Estimated by a model fitted to DFT

When tetragonal BiOCl (001) on a cubic Li$_2$O (111) substrate is calculated with ML-predicted r2SCAN+rVV10, the interfacial work of separation is 0.28 J/m².